Values estimated by a neural network (not calculations).

Compound  Theory  Result
P4mm BaTiO3(100) on P42/mnm FeGa3(001)  ML-r²SCAN+rVV10 with HSE06 band edges  E_v(BaTiO3) - E_v(FeGa3) -2.49 eV
rhombohedral CdCN2(01-12) deposited on rock-salt NaI(110)  ML-r²SCAN+rVV10 with HSE06 band edges  E_v(CdCN2) - E_v(NaI) 0.36 eV
tetragonal PbTiO3(210) deposited on tetragonal CuInSe2(110), fit 2  ML-r²SCAN+rVV10 with HSE06 band edges  E_v(PbTiO3) - E_v(CuInSe2) -1.36 eV
orthorhombic BaCu2Se2(101) deposited on orthorhombic MoO3(100)  ML-r²SCAN+rVV10 with HSE06 band edges  E_v(BaCu2Se2) - E_v(MoO3) 2.75 eV
Imma NiFe2O4(100) [spinel (110)] on C2/c CaAl4O7(11-1)  ML-r²SCAN+rVV10 with HSE06 band edges  E_v(NiFe2O4) - E_v(CaAl4O7) 1.08 eV
orthorhombic K2S3(010) deposited on pyrite-type RuTe2(100)  ML-r²SCAN+rVV10 with HSE06 band edges  E_v(K2S3) - E_v(RuTe2) -0.15 eV
trigonal SnS2(0001) deposited on hexagonal CdS(0001)A  ML-r²SCAN+rVV10 with HSE06 band edges  E_v(SnS2) - E_v(CdS) -1.28 eV
trigonal CaCd2P2(0001) deposited on wurtzite-stannite Cu2MgSiSe4(010)  ML-r²SCAN+rVV10 with HSE06 band edges  E_v(CaCd2P2) - E_v(Cu2MgSiSe4) 0.97 eV